Machine-learning estimates, not calculations

| Compound | Functional | Remark | Result |
|---|---|---|---|
| Pm-3m TiRe(100) on Fm-3m AgCl(100) | ML-estimated r2SCAN+rVV10 | this method failed a lab check: work of separation | work per unit area to separate the interface into two free surfaces 2.29 J/m^2 |
| PdSi(011) (Pnma) on SmSF(001) (P4/nmm) | ML-estimated r2SCAN+rVV10 | this method failed a lab check: work of separation | work per unit area to separate the interface into two free surfaces 0.94 J/m^2 |
| P63/mmc Be(10-11) on P-4m2 Ga2AsP(112) [zincblende (110)] | ML-estimated r2SCAN+rVV10 | this method failed a lab check: work of separation | work per unit area to separate the interface into two free surfaces 1.41 J/m^2 |
| P63/mcm Y5Si3(0001) on P63/mmc Ta3AlC2(0001) | ML-estimated r2SCAN+rVV10 | - | work per unit area to separate the interface into two free surfaces 3.81 J/m^2 |
| Bi₂Ir₂O₇(100) (Fd3̄m) on Ca₂Si(001) (Pnma) | ML-estimated r2SCAN+rVV10 | this method failed a lab check: work of separation | work per unit area to separate the interface into two free surfaces 2.83 J/m^2 |
| TbAs(100) (Fm3̄m) on SrSi₆N₈(100) (Imm2) | ML-estimated r2SCAN+rVV10 | this method failed a lab check: work of separation | work per unit area to separate the interface into two free surfaces 1.43 J/m^2 |
| ScPO₄(100) (I4₁/amd) on Sm₂O₂Te(101) (I4/mmm) | ML-estimated r2SCAN+rVV10 | - | work per unit area to separate the interface into two free surfaces 0.94 J/m^2 |
| In(101) on Ti-ended CaTiO3(010) (orthorhombic perovskite structure) | ML-estimated r2SCAN+rVV10 | this method failed a lab check: a work of adhesion's change between two substrates | reversible work per unit area to separate the interface into two free surfaces 0.61 J/m^2 |